Estimated by a model fitted to DFT

With ML-predicted r²SCAN+rVV10, we obtain for Ba(110) in contact with B-terminated ReB2(0001) (remark: this method has passed no lab check, and failed one on pairs that react) an interfacial work of separation of 2.35 J/m².
With ML-predicted r²SCAN+rVV10, we obtain for Cmcm ScSi(001) on P63/mmc V2AlC(0001) an interfacial work of separation of 3.62 J/m².
With ML-predicted r²SCAN+rVV10, we obtain for tetragonal MnIr(110) on a cubic PdCu3(110) substrate an interfacial work of separation of 3.77 J/m².
Calculations on Cr(110) on SnO2(100) (rutile structure) with ML-predicted r²SCAN+rVV10 (remark: this method failed a lab check: a work of adhesion's change between two substrates) yield an interfacial work of separation of 3.97 J/m².
With ML-predicted r²SCAN+rVV10, we obtain for rutile-type IrO2(110) on an α-Co2Si(100) substrate an interfacial work of separation of 3.53 J/m².
With ML-predicted r²SCAN+rVV10, we obtain for tetragonal Ti4O5(100) on a cubic CoGa(110) substrate an interfacial work of separation of 2.7 J/m².
With ML-predicted r²SCAN+rVV10, we obtain for CrSi2-type TaGe2(10-11) on a WC-type ZrTe(10-11) substrate an interfacial work of separation of 2.52 J/m².
With ML-predicted r²SCAN+rVV10, we obtain for hexagonal WN(0001) on a hexagonal AgCoO2(0001) substrate (remark: this method failed a lab check: work of separation) an interfacial work of separation of 3.04 J/m².